C₁₄H₁₂N₂S₄ in No. 14 by ML-DFT (r2SCAN) => shear modulus G 4.71 GPa
beryllium pyrophosphate (Be₂P₂O₇) in No. 2 by ML-DFT-PBEsol => shear modulus G 79 GPa
Fe12Ag4Ga3 in P42/mmc by ML-DFT (r2SCAN) => shear modulus G 44.1 GPa
Zn₈H₁₂Br₄ in No. 14 by ML-r²SCAN+rVV10 => shear modulus G 8.8 GPa
Te2CdMnO6 in I4/m by ML-r²SCAN+U => shear modulus G 22.1 GPa
WNb₂Ca₃Si₆ in No. 36 by ML-DFT (r2SCAN) => shear modulus G 67 GPa
In₇Ga₈ScMnMg₇O₃₂ in No. 1 by ML-DFT (r2SCAN) => shear modulus G 78 GPa
Ti₈C₄N in No. 166 by ML-DFT-PBEsol => shear modulus G 114 GPa